# ML estimates for real and hypothetical materials (not simulated directly)

ML-r2SCAN meta-GGA run on Lu2NiSi6 (Cmmm) finished: spin polarisation of current = 8 %
ML-r2SCAN + spin-orbit coupling run on Mo3MgLuSrNaO11 (No. 19) finished: conduction spin splitting = 0.6 meV
ML-r2SCAN+rVV10 run on BeB2F8 (No. 15) finished: electron mass (along c) = 0.73 m_e
ML-HSE06 hybrid DFT run on PaNa3Se4 (No. 65) finished: estimated least direct gap with spin-orbit coupling = 2.15 eV
ML-r2SCAN+U run on RuCuMgO6 (No. 163) finished: log moment slope with log volume = 0.63
ML-r2SCAN meta-GGA run on SnIr3Mg2 (No. 65) finished: universal anisotropy index = 0.129
ML-r2SCAN+rVV10 shifted to the HSE06 gap run on C12H18N4BiO3 (No. 2) finished: refractive index at 589 nm = 1.80
ML-r2SCAN+rVV10 run on Mn2C2Se (No. 166) finished: spin polarisation at Fermi level = -4 %
ML-r2SCAN meta-GGA run on Lu5LiS8 (No. 216) finished: largest shear d = 1.85 pC/N
ML-r2SCAN with HSE06 band edges run on Ga4ZnAs4S (No. 160), Mg-on-Ga substitution (Mg(Ga)), optimal growth conditions for forming the defect (remark: further charges may be stable) finished: formation energy with Fermi level at valence band top (charge 0) = 1.15 eV
ML-r2SCAN+rVV10 run on Re(0001)/SiC(110) (F-43m) stack finished: shortest distance across = 2.12 Å
ML-r2SCAN+rVV10 run on ScRh3(110)/GeSe(001) stack finished: interface dipole = 0.13 eV
ML-r2SCAN+rVV10 run on Zr4Ba5O13 (No. 139) finished: Poisson ratio = 0.261
ML-r2SCAN meta-GGA run on UBa4K2As4O18 (No. 1) finished: distance to the next conduction band = 0.14 eV
ML-r2SCAN meta-GGA run on AgAuPbSn4Bi (I-4) finished: Young's modulus = 30.2 GPa
ML-r2SCAN meta-GGA run on Al2MgTeS3 (No. 1) finished: vibrational free energy (50 K) = 45.6 meV/atom